Q: What does ML-r2SCAN with hybrid band edges give for amorphous Be0.8Al0.2O1.1 on InGaAs2 (remark: a learned potential made the glass; this method failed a lab check)?
A: The ΔEc (barrier for electrons) is 3.9 eV.

Task: estimate the ML-r2SCAN with hybrid band edges result for amorphous Tm0.9Mg0.1O1.45 on monolayer WS2 (remark: a learned potential made the glass; this method failed a lab check; 4f levels left out).
Answer: ΔEc (barrier for electrons) 2.9 eV

Task: estimate the ML-r2SCAN with hybrid band edges result for amorphous Sc1O1.29N0.14 on monolayer MoS2 (remark: a learned potential made the glass; this method failed a lab check).
Answer: ΔEc (barrier for electrons) 2.7 eV

Q: What does ML-r2SCAN with hybrid band edges give for amorphous P0.6Zr0.4O2.3/3C-SiC (remark: a learned potential made the glass; this method failed a lab check)?
A: The ΔEc (barrier for electrons) is 2.8 eV.